Approximate values: calculated results with some random noise added.

Q: What is the approximate r2SCAN (VASP, relaxed) E_seg relative to the bulk for a-Ti0.50Si0.50/Si (contact sample 1, dopant: B_Si, plane 5, site 1, NN: 4 Si)? A: about -0.64 eV.
With approximate r2SCAN (VASP, relaxed), the E_seg relative to the bulk for Sb for Si in the film (site 13, with 4 Ti, 1 Ge and 2 Si as neighbours) at a contact of amorphous Ti0.33(Si,Ge)0.67 on Si0.5Ge0.5, sample 1 is about -1.3 eV.
The E_seg relative to the bulk obtained with approximate HSE06 + spin-orbit coupling for Al substituting for Ge in the amorphous Ti0.50(Si,Ge)0.50 contact film on Si0.5Ge0.5 (site 15 with 5 Ti, 2 Ge and 2 Si neighbors, wide sample 4) is about -1.0 eV.
The E_seg relative to the bulk obtained with approximate HSE06 + spin-orbit coupling for B for Ge in plane 1 (site 6, with 1 Ti, 1 Ge and 2 Si as neighbours) at a contact of amorphous Ti0.50(Si,Ge)0.50 on Si0.5Ge0.5, wide sample 6 is about -0.30 eV.
With exchange and correlation described by approximate r2SCAN (Ansatz, on VASP's structure), the E_seg relative to the bulk for Se_Ge at the a-Ti0.33(Si,Ge)0.67/Si0.5Ge0.5 contact (plane 5, site 3, 1 Ge + 3 Si neighbours, sample 4) is -0.08 eV.
When substitutional P on Ge site 4 (2 Ti, 3 Ge and 1 Si neighbors) in the amorphous Ti0.33(Si,Ge)0.67 contact film on Si0.5Ge0.5 (sample 4) is treated with approximate r2SCAN (VASP, relaxed, force limit: 0.01), the E_seg relative to the bulk is -0.84 eV.
Approximate HSE06 + spin-orbit coupling E_seg relative to the bulk for a-Ti0.33Si0.67/Si contact sample #1 with Si-site As in the film (site #12, neighbors 4 × Ti, 4 × Si): -0.74 eV.
The approximate r2SCAN (Ansatz, on VASP's structure, k points: 4) value of the E_seg relative to the bulk for C-doped a-Ti0.62(Si,Ge)0.38/Si0.5Ge0.5 contact sample 1 (dopant on Si site 2, plane 3, coordination: 2 Ge + 2 Si) is -0.07 eV.
According to approximate r2SCAN (Ansatz, on VASP's structure), the E_seg relative to the bulk for P_Ge at the a-Ti0.50(Si,Ge)0.50/Si0.5Ge0.5 contact (plane 5, site 3, 3 Ge + 1 Si neighbours, sample 9) equals about -0.26 eV.
Applied to Sb-doped a-Ti0.50(Si,Ge)0.50/Si0.5Ge0.5 contact sample 11 (dopant on Si site 2, plane 1, coordination: 2 Ge + 2 Si), approximate r2SCAN (VASP, relaxed, k points: 4, spin orbit: False) gives the E_seg relative to the bulk as -1.2 eV.
Here the E_seg relative to the bulk for Ga substituting for Si in plane 5 (site 3, 4 Si neighbors) at the a-Ti0.50Si0.50/Si interface, wide sample 3 is given by approximate HSE06 (Ansatz, unrelaxed, k points: 2) as -1.12 eV.
For the E_seg relative to the bulk for a-Ti0.33Si0.67/Si (contact sample 2, dopant: As_Si, plane 2, site 1, NN: 4 Si), the approximate r2SCAN (VASP, relaxed) value is -1.07 eV.
For Al for Si in plane 1 (site 1, with 1 Ti and 4 Si as neighbours) at a contact of amorphous Ti0.50Si0.50 on Si, sample 23, approximate HSE06 + spin-orbit coupling gives the E_seg relative to the bulk as -1.3 eV.
The predicted E_seg relative to the bulk for substitutional Se on Ge site 3 (1 Ti and 4 Ge neighbors) in layer 2 of the a-Ti0.50Ge0.50/Ge interface (sample 1), using approximate r2SCAN (VASP, relaxed), is -1.40 eV.
In approximate HSE06 + spin-orbit coupling, the E_seg relative to the bulk associated with Se-doped a-Ti0.50(Si,Ge)0.50/Si0.5Ge0.5 contact sample 13 (dopant on Si site 2, plane 3, coordination: 1 Ge + 3 Si) is about -1.86 eV.
Applied to substitutional P on Si site 3 (4 Si neighbours) in plane 5 of the a-Ti0.50(Si,Ge)0.50/Si0.5Ge0.5 interface (wide sample 4), approximate r2SCAN (VASP, unrelaxed, k points: 3) gives the E_seg relative to the bulk as about -0.5 eV.
This section concerns Al_Ge at the a-Ti0.50(Si,Ge)0.50/Si0.5Ge0.5 contact (plane 5, site 3, 3 Ge + 1 Si neighbours, sample 9), whose E_seg relative to the bulk in approximate r2SCAN (VASP, relaxed, force limit: 0.01) is -0.31 eV.
